BeTe (001) covered by ScNi2 / ML-DFT-r2SCAN / interface energy 0.41 J/m^2
CdS (10-10) covered by Sc2Sb / ML-DFT-r2SCAN / interface energy -1.70 J/m^2
GaN (0001) covered by Zr3Cu4Si2 / ML-DFT-r2SCAN / interface energy -0.47 J/m^2
O-terminated diamond (100) covered by ZrNi2Si2 / ML-DFT-r2SCAN / interface energy -3.18 J/m^2
Ge (111) covered by ErAu2 / ML-DFT-r2SCAN / interface energy 0.51 J/m^2
Si (100) covered by TaB, with Pt segregated at the interface / ML-DFT-r2SCAN / interface energy 1.46 J/m^2
TaN on GaN(000-1) / ML-DFT-r2SCAN / interface energy -1.05 J/m^2
H-terminated diamond (110) covered by ScH2 / ML-DFT-r2SCAN / interface energy 0.40 J/m^2
BP (001) covered by Co2Si / ML-DFT-r2SCAN / interface energy 1.66 J/m^2
GaAs (100) covered by Ni3B / ML-DFT-r2SCAN / interface energy 1.18 J/m^2
In2AsP (001) covered by MoN / ML-DFT-r2SCAN / interface energy -2.24 J/m^2
F-terminated diamond (100) covered by NiSi2 / ML-DFT-r2SCAN / interface energy -2.99 J/m^2